# Values estimated by a neural network for real and hypothetical materials (not first-principles results)

formula	space group	theory	shear elastic modulus [GPa]
LaFe2HfO6	P1	ML-r²SCAN+U	59
Sc4RhCu2Ga	Cmcm	ML-r²SCAN	42.0
La5Sb4Te	#71	ML-r²SCAN	32.8
AlLu15O32	Cm	ML-r²SCAN+U	69
Ni6La3Sb	#26	ML-r²SCAN	26.6
Li5Ca2Zn12	#166	ML-r²SCAN+rVV10	34.8
MnFe2Cu4	#71	ML-r²SCAN	58
Nb3Fe3H	#227	ML-r²SCAN	85
Hf4InC2	#63	ML-r²SCAN	102
Re4MnN	#187	ML-r²SCAN	188
CeGaGe8HO20	R32	ML-r²SCAN	44.8
Ba4CaAg	#15	ML-r²SCAN	5.6
Co3GeN	Cmcm	ML-r²SCAN	78
Sn7Mo8TcO32	#5	ML-r²SCAN	43.2
Ga3Fe9Cu2PtRh3	#47	ML-r²SCAN	64
KIn2I6	#12	ML-r²SCAN	3.60